Estimates for ideal, clean interfaces

When InSb(100)/CdZnTe₂(100) [zincblende (110)] is calculated with ML-predicted r2SCAN+rVV10, the work of separation W_sep is 0.5 J/m². We ran ML-predicted r2SCAN+rVV10 on Ir(111) deposited on Mo-ended Mo₂B(001) (CuAl2 type) (remark: this method has passed no lab check, and failed one on pairs that react) and found that its work of separation W_sep is 5.8 J/m².